Neural-network predictions for materials that may not exist:

| compound | symmetry | case | method | remark | result |
|---|---|---|---|---|---|
| Sn2Mo3 | R-3m | (01-18) surface plane | ML-r2SCAN meta-GGA | - | surface energy σ 1.34 J m⁻² |
| ScMgPt4Cd2 | P4/mmm | - | ML-r2SCAN meta-GGA | - | shear elastic modulus 55 GPa |
| TiN(001)/HfSiO4(100) interface | - | - | ML-r2SCAN+rVV10 | this method failed a lab check | interfacial cleavage energy 0.78 J m⁻² |
| Bi/AlN(0001) Schottky junction | - | - | ML-r2SCAN with HSE06 band edges | this method failed a lab check | Ec − EF at the interface 2.04 eV |
| La2NBr3 | Ibam | (231) surface, from the bulk band edges | ML-HSE06 hybrid DFT | - | VBM depth below vacuum 6.36 eV |
| junction between LaScO3 and LaSc0.75Al0.25O3, strained to PbHf0.5Ge0.5O3 (001) | - | - | an ML model of a dielectric-dependent hybrid + SOC | this method failed a lab check | CBO (LaAl0.25Sc0.75O3 relative to LaScO3) 0.05 eV |
| a-Si27.2La8.4B4.4O33N27 | - | - | ML-r2SCAN+rVV10 | a learned potential made the glass | material density 3.64 g/cm³ |
| a-Si32Ba9O31.3N27.7 | - | - | ML-r2SCAN+rVV10 | a learned potential made the glass | Young modulus 97 GPa |
| Cu(110) [Fm-3m]/Sr2NI(11-20) [R-3m] interface, coincidence cell 3 | - | - | ML-r2SCAN+rVV10 with HSE06 band edges | this method failed a lab check | Ec − EF at the interface 1.10 eV |
| In6TeS12 | R-3 | In and Te on each other's sites, charge: 0 | ML-r2SCAN meta-GGA | - | formation energy of a close antisite pair 0.64 eV |
| PdAuRe2N4 | P-6m2 | - | ML-r2SCAN meta-GGA | - | bulk elastic modulus 282 GPa |
| Ni8AlSi4 | P-62m | - | ML-r2SCAN meta-GGA | - | shear elastic modulus 74 GPa |
| Sc6IrGe | Pm-3 | - | ML-DFT (PBEsol) | - | shear elastic modulus 27.3 GPa |
| HfC (hafnium monocarbide) | Fm-3m | (100) surface plane | ML-r2SCAN meta-GGA | - | ΔE_ads(NH2) at the r²SCAN level -0.20 eV |
| Sr3AlP3 | Pnma | - | ML-r2SCAN meta-GGA | - | effective mass of holes 1.03 m₀ |
| junction between BaSnO3 and Pb0.5Ba0.5HfO3, strained to La0.5Bi0.5LuO3 (001) | - | - | an ML model of a dielectric-dependent hybrid + SOC | this method failed a lab check | VBO (BaSnO3 relative to Ba0.5Pb0.5HfO3) -0.91 eV |